Estimates from a network trained on simulations for possibly hypothetical materials (not simulated directly).

1. Zn₁₂H₁₄N₄O₃ [#2]: ML-r²SCAN+rVV10 electron band mass 0.49 m_e
2. TaScMn₂Fe₂Ge₂ [#115]: ML-r²SCAN Drude plasma frequency 2.77 eV
3. Pd(111) [Fm3̄m] on a SrZnO₂(001) [Pnma] substrate: ML-r²SCAN+rVV10 with HSE06 band edges (remark: this method failed a lab check) n-type SBH 1.39 eV
4. PdSi(111) (MnP type)–W(110) interface: ML-r²SCAN+rVV10 (remark: this method failed a lab check) separation work 4.11 J/m²
5. single-layer BiOBr on a VTe₂ electrode: ML-r²SCAN+rVV10 with HSE06 band edges (remark: this method failed a lab check) n-type SBH -0.01 eV
6. NaTlO2 [R-3m], (10-17) surface: ML-r²SCAN+rVV10 specific surface energy 0.87 J/m²
7. BaLaCuCoO₅ [#99]: ML-HSE estimated E_gap 2.19 eV
8. HfAuGa [F-43m]: ML-r²SCAN (remark: without LO-TO splitting) highest-frequency Γ mode without LO–TO splitting 181 1/cm
9. Al₂Ti₃C₄ (0001) surface [#164]: an ML model of the study of adsorption in HSE06 (starting from r²SCAN's structures) E_ads(Cl) from HSE06 -1.86 eV
10. Ca₅P₃O₁₂F(112̄0) [P6₃/m]/Sn(111) [Fd3̄m] heterojunction: ML-r²SCAN+rVV10 with HSE06 band edges hole barrier from Ca₅P₃O₁₂F into Sn -3.89 eV
11. single-layer WSe₂ on an Ag(111) electrode: ML-r²SCAN+rVV10 rigid work of separation 0.64 J/m²
12. Na₂CaSi₂Sn₆O₁₂ (101) surface [#44]: ML-r²SCAN E_vac − E_VBM 4.76 eV